Rough figures, taken from calculations and perturbed at random

monoclinic HfO2 (space group P21/c), F on O's site next to Zr on Hf's site by approximate HSE06 → E$_{bind}$ for neutral defects (> 0 is attractive) 0.2 eV